Machine-learning estimates (not simulated directly).

| Crystal | Space group | Method | Interband part of Im ε(ω) at a photon energy of 1 eV |
|---|---|---|---|
| Cu₂As | P6̄2m, #189 | ML-r²SCAN | 25.3 |
| Pd₅BiP | P4/mmm, #123 | ML-r²SCAN | 25.5 |
| Ca₂RhTe₂ | C2/m, #12 | ML-r²SCAN | 6.5 |
| Al₂Li₃Ag₂ | C2/m, #12 | ML-r²SCAN | 18.9 |
| YbSc₅Zn₅Cu₂ | P4/mbm, #127 | ML-r²SCAN | 30.5 |
| Ni₂PdSi₂ | P4/mbm, #127 | ML-r²SCAN | 27.4 |
| MgAl2Sn | Pm | ML-r²SCAN | 66 |
| FeCuBiIr₇ | Pbcn, #60 | ML-r²SCAN | 70 |
| Pu₃RuZn₈ | R3m, #160 | ML-r²SCAN | 45.9 |
| RhSb₄Cu₃ | I4/mmm, #139 | ML-r²SCAN | 50.0 |
| WPt₂Cu | Cmcm, #63 | ML-r²SCAN | 37.3 |
| SrIn₁₂Ni₈Ir | I4̄2m, #121 | ML-r²SCAN | 33.7 |
| Cu₄Si₄NiRh₃ | Cmmm, #65 | ML-r²SCAN | 27.1 |
| Y₃Rh₂Au₃ | P6̄2m, #189 | ML-r²SCAN | 37.2 |
| HfZrS | C2/m, #12 | ML-r²SCAN | 27.9 |
| Pd₄Ag₂Au₅ | P1̄, #2 | ML-r²SCAN | 24.3 |
| Sc₂RhIrSn₄ | Amm2, #38 | ML-r²SCAN | 25.9 |
| LaNiPtSi₂ | P4/nmm, #129 | ML-r²SCAN | 26.6 |
| Mg₂Sc₅Al₄Ga₂ | P3̄1m, #162 | ML-r²SCAN | 37.5 |
| Hf₃Ti₈Al₃Pd₅Rh₂ | I4mm, #107 | ML-r²SCAN | 42.0 |
| La6Y3Mg6Ag3Au8Se4 | P4/mmm | ML-r²SCAN | 27.4 |
| Ca₆AgAs₂ | P6̄2m, #189 | ML-r²SCAN | 20.5 |
| Hf₃CoRh₂ | P4/mmm, #123 | ML-r²SCAN | 26.7 |
| HfTi₂AlN | P3̄m1, #164 | ML-r²SCAN | 29.9 |